Wherever a method is named below, the value is a machine-learned estimate of what it would give, not a calculation or measurement. Some random noise has been added.

With exchange and correlation described by estimated HSE, the defect binding energy (pair and separate parts all uncharged, positive means bound) for an added vanadium atom on top of the layer immediately neighbouring an added zirconium atom on top of the layer in monolayer molybdenum diselenide is 1.8 eV.
Estimated r²SCAN puts the segregation energy per dopant atom for an extra palladium atom between lattice sites placed at the PtSn2-on-silicon(001) interface (remark: an idealized interface) at -1.60 eV.
The estimated HSE value of the pair binding energy (energy cost of separating the pair) for neutral pair from neutral constituents for a vacancy on the O sublattice complexed with interstitial C in magnesium oxide (Fm-3m) is 7.1 eV.
The estimated r²SCAN data give the energy of segregation (dopant at the optimal interface site minus dopant in the semiconductor) for a-Mg0.8Al0.2O1.1 on silicon(001) with one magnesium atom in place of a host Si atom at the interface (remark: an idealized interface; a learned potential made the glass) as -1.36 eV.
For the binding energy (positive if they attract) (between neutral defects) for the S interstitial adjacent to the Nb interstitial in diamond-cubic germanium (Fd-3m), the estimated HSE value is 0.76 eV.
Applied to a defect pair of Mg-site Ag and O-site Te in rock salt MgO, estimated HSE gives the binding energy (positive if they attract) (between neutral defects) as 1.4 eV.
The binding energy (positive if they attract) (between neutral defects) that estimated HSE assigns to a defect pair of a H-on-O substitution and an interstitial Cr atom in monoclinic HfO₂ is about 2.6 eV.
In the estimated r2SCAN+rVV10 description of lanthanum oxyorthosilicate (100) coated with rhodium(111), with a sheet density of 1.3e15 carbon atoms per cm² at the boundary (remark: this method failed a lab check: a work of adhesion's change between two substrates), the work of separation (relaxed, with the impurity staying on whichever surface gives the lower energy) is about 1.1 J m-2.
Applied to the oxygen interstitial sitting between the a-HfO2 film and the Si3Ge(001) surface (remark: an idealized interface; a learned potential made the glass), estimated r²SCAN gives the minimum segregation energy (interface minus semiconductor interior, at the most favourable site) as -1.3 eV.
Method: estimated r²SCAN; property: segregation energy per atom (most stable interface position minus a position inside the semiconductor); structure: indium at a site normally held by Si at the buried interface of WNi4-covered silicon(001) (remark: an idealized interface); value: about -1.4 eV.
Our estimated r2SCAN+rVV10 estimate of the relaxed work of separation for the interface between rhodium(111) and magnesium oxide (110) containing 3.2 atoms/nm² of hydrogen (remark: this method failed a lab check: a work of adhesion's change between two substrates) is 2.0 J m-2.
With estimated r2SCAN+rVV10, the relaxed interfacial work of separation for niobium(110) on dititanium nitride (111) with carbon at 2.3 atoms per nm² trapped beneath the film (remark: this method has passed no lab check, and failed one on pairs that react) is about 4.0 J m-2.
If estimated r²SCAN is used for an interstitial cobalt atom at the interface that silicon(110) forms with nickel disilicide (remark: an idealized interface), the resulting bulk-to-interface transfer energy (dopant energy at the best interface site minus that in the semiconductor) is about -1.4 eV.
The predicted interfacial segregation energy (energy at the preferred interface site, taking the semiconductor interior as zero) for one fluorine atom in an interstitial position at the plane of contact between YRh and silicon(111) (remark: an idealized interface), using estimated r²SCAN, is -0.65 eV.
